Estimated by a model fitted to DFT

Formula; Method; Remark; Work of separation [J/m²]
orthorhombic SiS2 (010)/cubic Ge (110) stack; ML-predicted r2SCAN+rVV10; -; 0.21
cubic V3Sn (100)/hexagonal MgTe (11-20) stack; ML-predicted r2SCAN+rVV10; this method failed a lab check: work of separation; 1.37
cubic La (100)/tetragonal Sr2Nb5O9 (001) stack; ML-predicted r2SCAN+rVV10; -; 1.98
trigonal SiO2 (10-11)/cubic BaSe (100) stack; ML-predicted r2SCAN+rVV10; -; 1.45
P63/mmc Os(0001) on P-3m1 CaMg2N2(0001); ML-predicted r2SCAN+rVV10; this method failed a lab check: work of separation; 1.59
hexagonal WC (10-10)/tetragonal Hf2Si (001) stack; ML-predicted r2SCAN+rVV10; -; 5.54
cubic YZn (100)/rock-salt HoAs (100) stack; ML-predicted r2SCAN+rVV10; -; 1.93
TiO2 (110) (P42/mnm)/trigonal CaMg2N2 (0001) stack; ML-predicted r2SCAN+rVV10; -; 1.05
cubic HoTl (111)/trigonal PtSe2 (0001) stack; ML-predicted r2SCAN+rVV10; -; 1.99
C2/m Sr2Ru3O10(100) on Fm-3m CoSi2(111); ML-predicted r2SCAN+rVV10; -; 2.24
fcc Ag (100)/rock-salt NdTe (100) stack; ML-predicted r2SCAN+rVV10; -; 1.19
Pd (001) on top of TaB (101); ML-predicted r2SCAN+rVV10; this method has passed no lab check, and failed one on pairs that react; 4.22
cubic Ge (110)/orthorhombic PbBi2S4 (001) stack; ML-predicted r2SCAN+rVV10; -; 1.31
α-Ti3AlC2 (0001)/γ-AgI (111)A stack; ML-predicted r2SCAN+rVV10; this method failed a lab check: work of separation; 1.99
orthorhombic CaAg (010)/hexagonal SrIn2P2 (10-10) stack; ML-predicted r2SCAN+rVV10; this method failed a lab check: work of separation; 0.97
tetragonal Sn (100)/wurtz-stannite AgCd2GaS4 (100) stack; ML-predicted r2SCAN+rVV10; this method failed a lab check: work of separation; 0.65